Estimates, from a fitted model

For each compound: ML-estimated elastic constant C12 [GPa]; ML-estimated Young's modulus [GPa]; ML-estimated modulus of rigidity [GPa]; ML-estimated ΔH_f [eV per atom]; ML-estimated volume per atom [Å³]
CsIn1.33W0.67O6 47.9, 70, 26.3, -1.66, 17.0
NaCsCl2 10.6, 25, 9.7, -2.21, 31
Mn5P2 55, 170, 68, -0.49, 12.2
Mn0.8Co0.2 85, 210, 83, -0.09, 12.5
Er2Pd2O7 133, 230, 91, -2.17, 11.5
Ni0.1Pt0.9 221, 200, 76, 0.00, 14.7
Mo3Al4.94Te2.06 79, 150, 58, -0.34, 17.9
Cs0.25Rb0.75I 4.83, 14, 5.7, -1.74, 49
CrTeNi 55, 90, 32.8, -0.28, 17.6
F2 3.57, 9, 3.52, -0.22, 15.2
Ca3ZrW2Cl6O26 16.5, 45, 18.0, -1.19, 14.6
Tb0.5Eu0.5BrO 34.6, 69, 26.7, -3.11, 20
Yb2Eu3Tl3Ga8 31.4, 70, 28.4, -0.53, 24
MoNbV0.96Fe0.04 162, 170, 60, -0.08, 15.8
RbYF4 (I41/a, #88) 29.7, 54, 21.0, -3.98, 16.9
ZnWS3 41.8, 79, 31.7, -0.79, 19.1